All results below come from a machine-learned surrogate that estimates what the named method would give; none is a calculation or measurement. Some random noise has been added.

According to ML-predicted r²SCAN+rVV10, the relaxed work of adhesion for the interface between TiAl(101) and rock salt-type CaO(001) containing 10.2 carbon atoms per square nanometre (remark: this method failed a lab check: a work of adhesion's change between two substrates) equals 1.72 J/m2.
Note on the nitrogen-on-Ge substitution at the interface of NbN on Ge(100) (remark: an idealized interface): interfacial dopant segregation energy with ML-predicted r2SCAN is about -1.98 eV.
ML-predicted r²SCAN+rVV10 puts the work of separation (relaxed separated slabs minus the joined interface, per unit area, with the impurity on its preferred side) for an interface holding hydrogen at 0.43 monolayer coverage between Ni(111) and Al2O3(11-20) (corundum type) (remark: this method failed a lab check: a work of adhesion's change between two substrates) at about 1.0 J/m2.
ML-predicted r2SCAN | the ScNi2Ga/Si(110) heterointerface hosting the nitrogen interstitial (remark: an idealized interface) | segregation energy per atom (most stable interface position minus a position inside the semiconductor) | -2.48 eV
